Predictions of a model fitted to DFT for materials that may not exist.

H₄IrZr₁₂ (space group Im3̄m) was studied in ML-r2SCAN, where its plasma frequency equals 2.94 eV. Fe₂SbAl (space group Fm3̄m) was studied in ML-r2SCAN, where its plasma frequency equals 2.93 eV. Nb₃Fe₂Pt₃ (space group Immm) was studied in ML-r2SCAN, where its plasma frequency equals 4.08 eV. Within ML-r2SCAN, Ca₉Ga₃Fe₂ (space group P6₃/mmc) is found to have a plasma frequency of 1.65 eV. Ca5Pt4Sn4 (space group I4/m) was studied in ML-r2SCAN, where its plasma frequency equals 3.10 eV. Mg₂Pd₄Si₃ (space group Cmce) was studied in ML-r2SCAN, where its plasma frequency equals 4.34 eV. Within ML-r2SCAN, Mg2Ga2Si9SnAu4 (space group R3m) is found to have a plasma frequency of 2.87 eV. Mg₂Ir₂Sn (space group C2/c) was studied in ML-r2SCAN, where its plasma frequency equals 1.90 eV. Within ML-r2SCAN, BaAg₂ZnAl (space group Imm2) is found to have a plasma frequency of 4.65 eV. SrCa3Ga4Sn3 (space group I4/mmm) was studied in ML-r2SCAN, where its plasma frequency equals 3.10 eV. Tm₂ZrTi₉Ni₆ (space group P6₃/mmc) was studied in ML-r2SCAN, where its plasma frequency equals 1.95 eV. Sc₄Ga₂Te₉Pt₂Au₂ (space group I4/mmm) was studied in ML-r²SCAN+rVV10, where its plasma frequency equals 2.08 eV. La₂PtS (space group R3̄m) was studied in ML-r²SCAN+rVV10, where its plasma frequency equals 2.93 eV. Within ML-r2SCAN, Ba₂PtSn₃ (space group Fd3̄m) is found to have a plasma frequency of 2.05 eV. Within ML-r2SCAN, Ba2PdMoTe4 (space group P-3m1) is found to have a plasma frequency of 1.13 eV. Within ML-r2SCAN, Zr₃Zn₈Fe (space group R3m) is found to have a plasma frequency of 2.19 eV. Within ML-r2SCAN, Sr₄₂Mg₂In₉Si₁₄Bi₈ (space group I4/m) is found to have a plasma frequency of 0.96 eV. CaTi₂AlCu₂Au₃ (space group Cmmm) was studied in ML-r2SCAN, where its plasma frequency equals 2.79 eV. Within ML-r2SCAN, La₃ScSi₂C (space group Immm) is found to have a plasma frequency of 1.02 eV. Within ML-r²SCAN, from the Fermi surface, Tm₃GaN (space group P6/mmm) is found to have a mean plasma frequency of 3.12 eV. BaAlPd₂ (space group P4/mmm) was studied in ML-r2SCAN, where its plasma frequency equals 4.84 eV. YZr₃Sc₂Zn₁₄ (space group R3m) was studied in ML-r2SCAN, where its plasma frequency equals 3.19 eV. Zr₂Rh₅GaB₂ (space group P4/mbm) was studied in ML-r2SCAN, where its plasma frequency equals 3.64 eV. Within ML-r2SCAN, Hf4CAg (space group Imma) is found to have a plasma frequency of 2.58 eV.